# Estimates from a network trained on simulations for materials that may not exist (not first-principles results)

When NaFe11O17 (R3m) is calculated with ML-r²SCAN shifted to the HSE06 gap, the real part of the complex refractive index at 589 nm is 2.4.